These calculated values have been blurred a little, so none is exact

At the approximate HSE06 level, a complex of Mg replacing a Hf atom and substitutional Mg on the Hf sublattice in polar orthorhombic HfO2 [Pca21] (remark: the host may rearrange around Mg_Hf–Mg_Hf(0); the host may rearrange around Mg_Hf(+1)) shows a binding energy at E_F = the host's own trapped hole's level of 1.09 eV.